Predictions of a model fitted to DFT for materials that may not exist.

## film of YN(100) on Sr₃As₄(010)
ML-r2SCAN+rVV10 results
remark: this method failed a lab check
interfacial work of separation: 0.65 J/m²

## film of BaO₂(001) on UO₂F₂(0001)
ML-r2SCAN+rVV10 results
remark: this method failed a lab check
interfacial work of separation: 0.37 J/m²

## F-43m AlSb(110) on Fd-3m Ge(100)
ML-r2SCAN+rVV10 results
remark: this method failed a lab check
interfacial work of separation: 1.25 J/m²

## I41/amd BaCu2O2(100) on Pm-3m YMg(110)
ML-r2SCAN+rVV10 results
remark: this method failed a lab check
interfacial work of separation: 2.09 J/m²

## I4/mmm MoSi2(110) on P21 HfZrO4(001) [ferroelectric hafnia (100)]
ML-r2SCAN+rVV10 results
remark: this method failed a lab check
interfacial work of separation: 1.64 J/m²

## Pna21 MgGeN2(010) on I4/mcm Ba3SiO5(110)
ML-r2SCAN+rVV10 results
remark: this method failed a lab check
interfacial work of separation: 1.82 J/m²

## film of PtTe(0001) on BaMoO₄(001)
ML-r2SCAN+rVV10 results
remark: this method failed a lab check
interfacial work of separation: 0.34 J/m²

## film of InSe(0001) (P6₃/mmc) on Ru(0001)
ML-r2SCAN+rVV10 results
remark: this method failed a lab check
interfacial work of separation: 1.34 J/m²

## film of BP(111)B on SnSe₂(0001)
ML-r2SCAN+rVV10 results
remark: this method failed a lab check
interfacial work of separation: 0.82 J/m²

## P6/mmm TiB2(10-12) on F-43m GaSb(100)
ML-r2SCAN+rVV10 results
remark: this method failed a lab check
interfacial work of separation: 2.79 J/m²

## film of Pd₄Se(001) on CaMg₂Sb₂(0001)
ML-r2SCAN+rVV10 results
remark: this method failed a lab check
interfacial work of separation: 2.50 J/m²

## film of Na₂Se(111) on CaSe(100)
ML-r2SCAN+rVV10 results
remark: this method failed a lab check
interfacial work of separation: 0.46 J/m²

## film of InGaN₂(100) [wurtzite (11-20)] on NbC(100)
ML-r2SCAN+rVV10 results
remark: this method failed a lab check
interfacial work of separation: 2.18 J/m²

## film of Ge₂ON₂(100) on BeS(110)
ML-r2SCAN+rVV10 results
remark: this method failed a lab check
interfacial work of separation: 1.65 J/m²

## film of perovskite CaSnO₃(010) on LaVO₄(001)
ML-r2SCAN+rVV10 results
remark: this method failed a lab check
interfacial work of separation: 1.43 J/m²

## film of Ta₂C(0001) on monoclinic Al₂O₃(100)
ML-r2SCAN+rVV10 results
remark: this method failed a lab check
interfacial work of separation: 1.16 J/m²

## film of NaInS₂(101̄4) on Ga₂AsP(100) [zincblende (110)]
ML-r2SCAN+rVV10 results
remark: this method failed a lab check
interfacial work of separation: 0.76 J/m²

## P63/mmc Ru(10-10) on Fm-3m LiBr(110)
ML-r2SCAN+rVV10 results
remark: this method failed a lab check
interfacial work of separation: 0.89 J/m²

## film of ScNi₂(100) on Ta₂O₅(100)
ML-r2SCAN+rVV10 results
remark: this method failed a lab check
interfacial work of separation: 2.48 J/m²

## C2/c Y2GeO5(110) on R-3m NaLuS2(10-14), fit 2
ML-r2SCAN+rVV10 results
remark: this method failed a lab check
interfacial work of separation: 0.91 J/m²

## film of Mg₂Sn(111) on KAuO₂(011)
ML-r2SCAN+rVV10 results
remark: this method failed a lab check
interfacial work of separation: 1.34 J/m²

## film of PtIn₂(111) on BP(110)
ML-r2SCAN+rVV10 results
remark: this method failed a lab check
interfacial work of separation: 1.32 J/m²

## film of cubic CsPbBr₃(110) on Si(100)
ML-r2SCAN+rVV10 results
remark: this method failed a lab check
interfacial work of separation: 0.85 J/m²

## P-3m1 ZrTe2(0001) on P63/mmc WS2(0001)
ML-r2SCAN+rVV10 results
remark: this method failed a lab check
interfacial work of separation: 0.29 J/m²

## film of HgF₂(110) on Rb₂PaF₇(001), lattice match 2
ML-r2SCAN+rVV10 results
remark: this method failed a lab check
interfacial work of separation: 0.78 J/m²

## film of ZrC(100) on fcc Co(111), lattice match 2
ML-r2SCAN+rVV10 results
remark: this method failed a lab check
interfacial work of separation: 2.99 J/m²

## P-3m1 SrMg2N2(10-11) on P63/mmc Ru2B3(10-12), fit 4
ML-r2SCAN+rVV10 results
remark: this method failed a lab check
interfacial work of separation: 2.05 J/m²

## film of In(110) on cubic PbTiO₃(110), lattice match 4
ML-r2SCAN+rVV10 results
remark: this method failed a lab check
interfacial work of separation: 0.75 J/m²

## F-43m ZrCoBi(100) on P42/mnm MnO2(100)
ML-r2SCAN+rVV10 results
remark: this method failed a lab check
interfacial work of separation: 2.82 J/m²

## P63/mmc Ru(10-11) on R-3 CaSnF6(01-12)
ML-r2SCAN+rVV10 results
remark: this method failed a lab check
interfacial work of separation: 0.73 J/m²

## film of TiRu(111) on TaAs(001)
ML-r2SCAN+rVV10 results
remark: this method failed a lab check
interfacial work of separation: 5.17 J/m²

## film of Sr₂Nb₂O₇(010) on hexagonal CuAlO₂(101̄0)
ML-r2SCAN+rVV10 results
remark: this method failed a lab check
interfacial work of separation: 0.72 J/m²